Properties predicted by machine learning for possibly hypothetical materials

crystal  method  remark  ideal work of separation [J m-2]
Fm-3m Au(110) on I41/a CaWO4(001), fit 2  ML-r²SCAN+rVV10  this method failed a lab check  0.50
film of Li$_{3}$Sb(110) (Fm-3m) on Hf$_{5}$Al$_{3}$N(10-10) (P6$_{3}$/mcm)  ML-r²SCAN+rVV10  this method failed a lab check  1.72
film of W$_{5}$Si$_{3}$(101) (I4/mcm) on HfO$_{2}$(110) (Fm-3m)  ML-r²SCAN+rVV10  this method failed a lab check  2.20
film of Ni$_{3}$B(001) (Pnma) on CaMg$_{2}$Bi$_{2}$(0001) (P-3m1)  ML-r²SCAN+rVV10  this method failed a lab check  2.24